{"formula": "In2GeI2", "sg": "R-3m", "xc": "ML-r2SCAN+rVV10", "predicted E_g [eV]": 0.46}
{"formula": "Ba4CaS5", "sg": "R-3m", "xc": "ML-r2SCAN+rVV10", "predicted E_g [eV]": 2.37}